ML-r²SCAN with HSE06 band edges gives Ca on the Zn site (Ca_Zn) in Ca2ZnP2 (space group Cmc21) (at the allowed chemical potentials that minimize its formation energy) (remark: further charges may be stable) a midgap formation energy of 1.01 eV.

ML-r²SCAN+rVV10 with HSE06 band edges predicts that O vacancy in Sn(OH)Cl (space group C2/m) (in the growth that favours it most) (remark: further charges may be stable) has a midgap formation energy of 1.84 eV.

ML-r²SCAN with HSE06 band edges predicts that Pt on the Si site (Pt_Si) in CaSiAs2S6 (space group P-1) (at the allowed chemical potentials that minimize its formation energy) (remark: further charges may be stable) has a midgap formation energy of 1.91 eV.

ML-r²SCAN with HSE06 band edges gives La on the Ba site (La_Ba) in LiBa2ReN4 (space group P21/m) (at the allowed chemical potentials that minimize its formation energy) (remark: further charges may be stable) a midgap formation energy of -0.92 eV.

an ML model of the study of a defect (r²SCAN, against HSE06's band edges) gives a H interstitial defect (H_i) in Ba2ZnO3 (space group C2/c) (remark: further charges may be stable) a mid-gap defect formation energy in the most favourable chemical-potential limit of 0.88 eV.

an ML model of the study of a defect (r²SCAN, against HSE06's band edges) gives C on the O site (C_O) in Y3LuO5S (space group R3m) (remark: further charges may be stable) a mid-gap defect formation energy in the most favourable chemical-potential limit of 3.54 eV.

ML-r²SCAN with HSE06 band edges predicts that Ga on the Cd site (Ga_Cd) in CdGeAsP (space group I212121) (at the allowed chemical potentials that minimize its formation energy) (remark: further charges may be stable) has a midgap formation energy of 0.39 eV.

ML-r²SCAN with HSE06 band edges predicts that a missing Pb atom (v_Pb) in Pb2ZrMoO6 (space group R3m) (at the allowed chemical potentials that minimize its formation energy) (remark: further charges may be stable) has a midgap formation energy of 0.04 eV.

an ML model of the study of a defect (r²SCAN+rVV10, against HSE06's band edges) gives Mo on the Mn site (Mo_Mn) in Mn3O4 (trimanganese tetraoxide) (space group P21/c) (remark: further charges may be stable) a mid-gap defect formation energy in the most favourable chemical-potential limit of 0.89 eV.

an ML model of the study of a defect (r²SCAN, against HSE06's band edges) gives La on the Sr site (La_Sr) in SrBe(CN2)2 (space group I4/mcm) (remark: further charges may be stable) a mid-gap defect formation energy in the most favourable chemical-potential limit of 0.19 eV.

ML-r²SCAN with HSE06 band edges predicts that a missing S atom (v_S) in BaMg6Ga2S8 (space group Pbcm) (at the allowed chemical potentials that minimize its formation energy) (remark: further charges may be stable) has a midgap formation energy of 2.09 eV.

ML-r²SCAN with HSE06 band edges predicts that Sc on the Mg site (Sc_Mg) in MgCN2 (magnesium cyanamide) (space group R-3m) (at the allowed chemical potentials that minimize its formation energy) (remark: further charges may be stable) has a midgap formation energy of 1.41 eV.

ML-r²SCAN with HSE06 band edges predicts that Cl on the O site (Cl_O) in LaY7O12 (space group C2/c) (at the allowed chemical potentials that minimize its formation energy) (remark: further charges may be stable) has a midgap formation energy of 0.33 eV.

ML-r²SCAN with HSE06 band edges predicts that Ni on the Ti site (Ni_Ti) in NaNiTiSe3 (space group Pnma) (at the allowed chemical potentials that minimize its formation energy) (remark: further charges may be stable) has a midgap formation energy of 0.68 eV.

ML-r²SCAN+rVV10 with HSE06 band edges gives a missing Sc atom (v_Sc) in RbSc5Te8 (space group C2/m) (at the allowed chemical potentials that minimize its formation energy) (remark: further charges may be stable) a midgap formation energy of 0.79 eV.

ML-r²SCAN with HSE06 band edges gives a Li interstitial defect (Li_i) in Bi2O3 (bismuth(III) oxide) (space group Pccn) (at the allowed chemical potentials that minimize its formation energy) (remark: further charges may be stable) a midgap formation energy of 0.24 eV.

ML-r²SCAN with HSE06 band edges gives a missing As atom (v_As) in Ga3AsS3 (space group R3m) (at the allowed chemical potentials that minimize its formation energy) (remark: further charges may be stable) a midgap formation energy of 2.08 eV.

ML-r²SCAN with HSE06 band edges predicts that Cl on O's site in CaBi2O4 (space group C2/m) (in the growth that favours it most) (remark: further charges may be stable) has a midgap formation energy of 0.75 eV.

ML-r²SCAN with HSE06 band edges gives Ba on the Se site (Ba_Se) in BaAu2SnSe4 (space group P422) (at the allowed chemical potentials that minimize its formation energy) (remark: further charges may be stable) a midgap formation energy of 2.86 eV.

an ML model of the study of a defect (r²SCAN, against HSE06's band edges) predicts that interstitial Li in In3Al5O12 (space group Ia-3d) (remark: further charges may be stable) has a mid-gap defect formation energy in the most favourable chemical-potential limit of 0.67 eV.

an ML model of the study of a defect (r²SCAN, against HSE06's band edges, with one trapped carrier's self-interaction removed) predicts that a Mg interstitial defect (Mg_i) in Al2SnO5 (space group Cmcm) (remark: further charges may be stable) has a mid-gap defect formation energy in the most favourable chemical-potential limit of 0.07 eV.

an ML model of the study of a defect (r²SCAN, against HSE06's band edges) gives Sc on Ge's site in NaInGe2P4 (space group I-4) (remark: further charges may be stable) a mid-gap defect formation energy in the most favourable chemical-potential limit of 1.68 eV.

ML-r²SCAN with HSE06 band edges predicts that vanadium on the Sn site in BiSnSbO6 (space group P-31c) (at the allowed chemical potentials that minimize its formation energy) (remark: further charges may be stable) has a midgap formation energy of 0.41 eV.

ML-r²SCAN with HSE06 band edges predicts that Bi on the In site (Bi_In) in AgInS2 (AIS) (space group I-42d) (at the allowed chemical potentials that minimize its formation energy) (remark: further charges may be stable) has a midgap formation energy of 0.76 eV.

ML-r²SCAN with HSE06 band edges gives K on the Ba site (K_Ba) in BaSnF6 (barium hexafluorostannate) (space group R-3) (at the allowed chemical potentials that minimize its formation energy) (remark: further charges may be stable) a midgap formation energy of -0.67 eV.

ML-r²SCAN with HSE06 band edges gives a missing As atom (v_As) in Ag2AlAsS4 (space group P1) (at the allowed chemical potentials that minimize its formation energy) (remark: further charges may be stable) a midgap formation energy of 1.21 eV.

an ML model of the study of a defect (r²SCAN+rVV10, against HSE06's band edges) gives a H interstitial defect (H_i) in Ag2HgSiTe2Se2 (space group C2) (remark: further charges may be stable) a mid-gap defect formation energy in the most favourable chemical-potential limit of 1.26 eV.

an ML model of the study of a defect (r²SCAN, against HSE06's band edges) gives interstitial Zn in SiC (space group F-43m) (remark: further charges may be stable) a mid-gap defect formation energy in the most favourable chemical-potential limit of 5.31 eV.

ML-r²SCAN+rVV10 with HSE06 band edges gives C on the Sb site (C_Sb) in InGaAlSb3 (space group Imm2) (at the allowed chemical potentials that minimize its formation energy) (remark: further charges may be stable) a midgap formation energy of 2.12 eV.

an ML model of the study of a defect (r²SCAN+rVV10, against HSE06's band edges) gives a Ga interstitial defect (Ga_i) in K4SbP3 (space group P-43m) (remark: further charges may be stable) a mid-gap defect formation energy in the most favourable chemical-potential limit of 2.09 eV.

ML-r²SCAN with HSE06 band edges gives a missing F atom (v_F) in Be2NF (space group P-4m2) (at the allowed chemical potentials that minimize its formation energy) (remark: further charges may be stable) a midgap formation energy of 0.83 eV.

ML-r²SCAN with HSE06 band edges predicts that Sn on the As site (Sn_As) in ZnAs (zinc monoarsenide) (space group Pbca) (at the allowed chemical potentials that minimize its formation energy) (remark: further charges may be stable) has a midgap formation energy of 1.08 eV.